Cu2WS4 homobilayer by ML-r2SCAN+rVV10 (remark: this method failed a lab check) -> work of separation 0.274 J/m²
monoclinic TiNb4GaPt2 (C2/m, monoclinic) by ML-r²SCAN -> energy of formation -0.51 eV per atom
junction between GaSb and In0.5Ga0.5As0.25Sb0.75 (substrate: InP(001)) by ML-HSE06 with spin–orbit coupling (remark: this method failed a lab check) -> hole barrier from the first layer into the second 0.03 eV
orthorhombic Mg2SiS4 (Pnma, orthorhombic), Bi substituting for Si, Δμ at the growth limit of lowest defect ΔH_f by ML-r2SCAN with HSE06 band edges (remark: further charges may be stable) -> formation energy with Fermi level in mid gap 1.50 eV
amorphous SiO2/HfO2 stack with an oxide layer whose cations are 75% indium and 25% vanadium by ML-r²SCAN (remark: a learned potential made the glass; this method failed a lab check; the HfO2 is largely crystalline) -> threshold shift -0.130 V
non-crystalline Al41Fe32Si14Nb13 by ML-r²SCAN (remark: a learned potential made the glass; the modulus is about 15% above a fully relaxed glass's) -> Young's modulus 146 GPa
R-3c FeBO3(0001) on P63mc GaN(10-10) by ML-r2SCAN+rVV10 (remark: this method failed a lab check) -> work of separation 1.18 J/m²
Na2Pd(BrO3)4 (P-1), Na and Pd on each other's sites, charge: 0 by ML-r²SCAN -> energy to exchange two nearby atoms 1.15 eV
Pb2HfZrO6 (R3), Pb migration by the vacancy mechanism, charge: 2, path: the easiest by ML-r2SCAN on a learned potential's paths -> migration barrier 2.77 eV
Pnma TlAgTe(101) on Fm-3m BaO(100) by ML-r2SCAN+rVV10 (remark: this method failed a lab check) -> work of separation 0.56 J/m²
TbMg(110)/GaAsO4(01-12) stack by ML-r2SCAN+rVV10 (remark: this method failed a lab check) -> work of separation 3.61 J/m²
tetragonal Y5LaRh6 (P-4m2, tetragonal) by ML-r²SCAN -> resistivity at 300 K 10.3 μΩ cm